Machine-learning estimates for known or invented materials:

Q: What does ML-HSE06 on a learned potential's paths give for Sr migration by the interstitial mechanism in Sr6Ca4Mg3Zn2N10 (C2/m) (charge: 3, path: the easiest)?
A: The migration barrier is 0.8 eV.

Task: estimate the ML-r²SCAN result for tetragonal Sr5 Te4 (I4/m).
Answer: formation energy -1.7 eV/atom

Q: What does ML-r²SCAN give for monoclinic Ag3 Rb1 S2 (C2/m)?
A: The mean lattice thermal conductivity with one isotope of each element at 300 K by the Boltzmann equation in r2SCAN is 0.4 W/(m K).

Task: estimate the ML-r²SCAN result for amorphous SiO2/HfO2 with a mixed-oxide dipole layer (75% Mo, 25% Tl) (remark: a learned potential made the glass; this method failed a lab check; the HfO2 is largely crystalline).
Answer: threshold shift -0.57 V

Task: estimate the ML-r²SCAN with hybrid band edges result for an a-AlLuO3/GaN gate stack (remark: a learned potential made the glass; this method failed a lab check).
Answer: electron barrier 1.9 eV

Q: What does ML-HSE06 give for tetragonal Fe1 In2 Mn9 (P4/mmm)?
A: The predicted band gap is 0.0 eV.

Q: What does ML-r²SCAN give for the (112) surface of BePdAs (Pnma)?
A: The work function is 4.9 eV.

Q: What does ML-r²SCAN+rVV10 give for orthorhombic H1 Li1 O3 P1 Tl1 (Imm2)?
A: The bulk modulus is 33 GPa.

Q: What does ML-r²SCAN with HSE06 band edges give for Fe3Si on Ge(111) (remark: this method failed a lab check)?
A: The electron barrier is 0.5 eV.

Q: What does ML-r²SCAN give for trigonal ordered BaZn0.5Cd0.5F4 (P31m)?
A: The bulk modulus is 69 GPa.

Q: What does ML-r²SCAN+rVV10 with HSE06 band edges give for a ZrSi2(010) [Cmcm]/CaMg2As2(0001) [P-3m1] Schottky contact (remark: this method failed a lab check)?
A: The electron barrier is 0.7 eV.

Q: What does an ML model of a dielectric-dependent hybrid + SOC give for the β-In0.25Al0.75GaO3–β-Al0.5In0.25Ga1.25O3 heterointerface, pseudomorphic on β-Ga2O3(010) (remark: this method failed a lab check)?
A: The electron barrier from the first layer into the second is -0.3 eV.

Q: What does an ML model of a learned potential give for amorphous Si50Y34Al16 oxide?
A: The density is 3.4 g/cm³.

Q: What does ML-HSE06 on a learned potential's paths give for Cd_i migration in tetragonal ordered Zn0.4Cd0.6WO4 (I41/a) (ion charge: 2, path: the easiest)?
A: The migration barrier is 0.8 eV.

Q: What does ML-r²SCAN+rVV10 give for rhombohedral Ag1 Br3 Ge1 (R3c)?
A: The hole mass is 0.9 m_e.

Task: estimate the ML-r²SCAN+rVV10 result for the (010) orthorhombic B1 Ge1 O5 P1 surface (Pmmn).
Answer: surface energy 0.2 J/m2

Q: What does ML-r²SCAN give for the Ni3Sb–GaP(110) interface?
A: The interface energy is 0.6 J/m².

Task: estimate the ML-G0W0 with spin-orbit coupling result for ZnCGaS3 (P1).
Answer: predicted band gap 3.4 eV

Q: What does ML-r²SCAN+U and HSE06 give for AlTi(BO3)2 (P2/c)?
A: The static dielectric constant is 9.

Task: estimate the ML-r²SCAN+rVV10 result for Cu3Au(111) on TiO2(110) (brookite structure) (remark: this method failed a lab check).
Answer: work of separation 0.8 J/m²

Task: estimate the ML-PBEsol result for MgTa2VN4 (P-3m1).
Answer: shear modulus 197 GPa

Q: What does ML-r²SCAN+rVV10 give for melt-quenched amorphous 57.1SiO2-22.9Al2O3-20La2O3 (mol%) (remark: a learned potential made the glass)?
A: The density is 3.9 g/cm³.

Q: What does ML-r²SCAN+rVV10 give for monolayer PtS2 on VTe2?
A: The unrelaxed work of separation is 0.3 J/m².

Q: What does ML-HSE06 give for monoclinic Bi1 Br6 N1 (C2)?
A: The formation energy is -0.2 eV/atom.

Q: What does ML-r²SCAN give for La8ZnRuRh7Au5 (P1)?
A: The plasma frequency is 2.1 eV.

Task: estimate the ML model of a learned potential result for melt-quenched amorphous Si0.72Sc0.15Ti0.07Ta0.06O1.784N0.114.
Answer: density 2.8 g/cm³

Q: What does ML-r²SCAN give for Sr2Os2Cl (P63/mmc)?
A: The predicted band gap is 0.0 eV.

Q: What does ML-r²SCAN+U and HSE06 give for Mg3ScTaMo2O11 (P1)?
A: The static dielectric constant is 20.

Task: estimate the ML-r²SCAN+rVV10 with HSE06 band edges result for CuPd(110) in contact with rock salt-structured CaO(001).
Answer: electron barrier 3.0 eV

Task: estimate the ML-HSE06 + SOC result for the Si–GaAs heterointerface, pseudomorphic on GaAs(110) (remark: this method failed a lab check).
Answer: hole barrier from the first layer into the second -0.1 eV

Q: What does ML-r²SCAN give for Sr3Zn2Ga3 (Cmcm)?
A: The formation energy is -0.4 eV/atom.

Q: What does ML-r²SCAN+rVV10 give for the (031) surface of YOsO4 (Pbcn)?
A: The ionization energy is 5.3 eV.